Surrogate-model predictions

crystal, theory, remark, result
Ir₄Si₅(101̄) with a vanadium(110) overlayer, estimated r2SCAN+rVV10, -, work of separation per unit area 4.3 J/m2
V₆Si₅(010) with a V₂GaC(0001) overlayer, estimated r2SCAN+rVV10, -, work of separation per unit area 5.2 J/m2
tantalum phosphide (001) with a Ta₂Se(001) overlayer, estimated r2SCAN+rVV10, -, work of separation per unit area 2.6 J/m2
zinc monoarsenide (010) with a zirconium digermanide (001) overlayer, estimated r2SCAN+rVV10, this method failed a lab check: work of separation, work of separation per unit area 1.3 J/m2
I4/m Ta4N5(100) on P63/mcm Zr5Al3C(0001), estimated r2SCAN+rVV10, -, work of separation per unit area 3.2 J/m2
lead selenide (110) with a platinum digermanide (101) overlayer, estimated r2SCAN+rVV10, this method failed a lab check: work of separation, work of separation per unit area 1 J/m2
BST50(100) [perovskite (110)] with a PtAl(110) overlayer, estimated r2SCAN+rVV10, this method failed a lab check: work of separation, work of separation per unit area 1.6 J/m2
RuIn₃(101) with a trinickel diselenide (011̄2) overlayer, estimated r2SCAN+rVV10, this method failed a lab check: work of separation, work of separation per unit area 1.8 J/m2
Ti₅Si₄(100) with a Co₂MnSi(111) overlayer, estimated r2SCAN+rVV10, -, work of separation per unit area 4.6 J/m2
copper antimony disulfide (001) with a CdZnTe₂(001) [zincblende (100)] overlayer, estimated r2SCAN+rVV10, -, work of separation per unit area 0.5 J/m2
tetragonal germanium dioxide (100) with a silver aluminum sulfide (101) overlayer, estimated r2SCAN+rVV10, -, work of separation per unit area 0.5 J/m2
strontium titanate (100) with a niobium-tin(100) overlayer, estimated r2SCAN+rVV10, this method failed a lab check: work of separation, work of separation per unit area 2.7 J/m2
Ca(001) on Li3PO4(110) (lithiophosphate structure), estimated r2SCAN+rVV10, this method failed a lab check: a work of adhesion's change between two substrates, interface separation energy 0.7 J/m2
Pm-3m AuZn(110) on Pmmn TaNi3(010), estimated r2SCAN+rVV10, -, work of separation per unit area 3.6 J/m2
yttrium platinum antimonide (110) with a gold(111) overlayer, estimated r2SCAN+rVV10, this method failed a lab check: work of separation, work of separation per unit area 2.1 J/m2
dysprosium dihydride (110) with a lithium(110) overlayer, estimated r2SCAN+rVV10, -, work of separation per unit area 1.1 J/m2
AlWO₄(201̄) with a Ru₂B₃(101̄0) overlayer, estimated r2SCAN+rVV10, this method failed a lab check: work of separation, work of separation per unit area 2 J/m2
hexagonal molybdenum disulfide (0001) with a thorium(100) overlayer, estimated r2SCAN+rVV10, this method failed a lab check: work of separation, work of separation per unit area 1.3 J/m2
hexagonal molybdenum ditelluride (0001) with a bismuth(0001) overlayer, estimated r2SCAN+rVV10, this method failed a lab check: work of separation, work of separation per unit area 0.4 J/m2
germanium(110) with a Ni₃Ge(110) overlayer, estimated r2SCAN+rVV10, this method failed a lab check: work of separation, work of separation per unit area 3.7 J/m2
barium zirconate (100) with a barium stannate (100) overlayer, estimated r2SCAN+rVV10, -, work of separation per unit area 3.1 J/m2
hafnium disulfide (0001) with a BaAg₂(112) overlayer, estimated r2SCAN+rVV10, this method failed a lab check: work of separation, work of separation per unit area 1.1 J/m2
Mg(0001) on MoN(10−10) (δ-MoN structure), estimated r2SCAN+rVV10, "this method has passed no lab check, and failed one on pairs that react", interface separation energy 2 J/m2
YNiSb(100) with a potassium magnesium fluoride (100) overlayer, estimated r2SCAN+rVV10, -, work of separation per unit area 0.6 J/m2
boron(112̄0) with a zirconium monogermanide (110) overlayer, estimated r2SCAN+rVV10, this method failed a lab check: work of separation, work of separation per unit area 2.6 J/m2
Pm-3m TbZn(110) on P42/mnm MoO2(001), estimated r2SCAN+rVV10, -, work of separation per unit area 2.9 J/m2
zinc oxide (0001)A with an InGaN₂(010) [wurtzite (10-10)] overlayer, estimated r2SCAN+rVV10, -, work of separation per unit area 2.4 J/m2
niobium arsenide (001) with a dititanium oxide (0001) overlayer, estimated r2SCAN+rVV10, -, work of separation per unit area 4.7 J/m2
indium borate (101̄4) with a niobium phosphide (103) overlayer, estimated r2SCAN+rVV10, this method failed a lab check: work of separation, work of separation per unit area 1 J/m2
P-31m Ta2N(10-10) on Pbca HfO2(010), estimated r2SCAN+rVV10, this method failed a lab check: work of separation, work of separation per unit area 3.3 J/m2
Be(0001) on PtCoO2(11−20) (delafossite structure), estimated r2SCAN+rVV10, "this method has passed no lab check, and failed one on pairs that react", interface separation energy 3.1 J/m2
Sr(111) on Mo-ended Mo3Si(001) (A15 structure), estimated r2SCAN+rVV10, "this method has passed no lab check, and failed one on pairs that react", interface separation energy 1.9 J/m2